Rough figures, taken from calculations and perturbed at random

Calculations on the V_Hf-Li_i complex in monoclinic HfO2 with approximate HSE06 (remark: the host may rearrange around v_Hf–Li_i(+1)) yield a +1/-1 level, VBM-referenced of 1.57 eV. With approximate HSE06, we obtain for F on O's site next to a vacancy of Si in Si2N2O (Cmc21) a ε(-1/-2) − E_V of 2.83 eV.